Properties predicted by machine learning for known or invented materials.

With ML-r²SCAN, we obtain for the (10-10) surface of LaCuO2 (R-3m) an estimated gap at face of 2.30 eV.